Estimates from a network trained on simulations for real and hypothetical materials (not calculations):

Calculations on iron-zirconium-boron metallic glass (57 at.% Fe, 19 at.% Zr and 24 at.% B) with ML-r²SCAN (remark: a learned potential made the glass) yield a mass per unit volume of 7.01 g/cm³.